These calculated values have been blurred a little, so none is exact

Compound, Symmetry, Case, Functional, Remark, Result
wurtzite GaN, P63mc, Ge at a Ga site next to a N atom at an interstitial site, approximate HSE06, -, charge transition level (+1/0) below the conduction band minimum 1.42 eV
wurtzite AlN, -, nearest-neighbour configuration of Zr substituting for Al and Hf substituting for Al, approximate HSE06, -, 0/-1 level below the conduction band minimum 0.86 eV
4H-SiC, -, Be on Si's site next to Be on Si's site, approximate HSE06, Be_Si–Be_Si can rearrange into a lower defect, -1/-2 transition level relative to the CBM (downward) 2.59 eV
HfZrO4, Pc, "Al substituting for Hf next to a Ti atom occupying a Hf site, an ordered alloy", approximate HSE06, Al_Hf–Ti_Hf can rearrange into a lower defect, distance of the -2/-3 level below the conduction band 0.1 eV
monoclinic HfO2, P21/c, 1NN complex of Sn at a site normally held by Hf with the C-on-O substitution, approximate HSE06, the host may rearrange around C_O–Sn_Hf(+6); C_O–Sn_Hf(+6) may not be converged, +6/+4 transition level relative to the CBM (downward) 4.63 eV
alpha-Al2O3, -, C_Al-Mg_Al pair, approximate HSE06, -, ε(0/-1) measured down from the conduction band edge 3.5 eV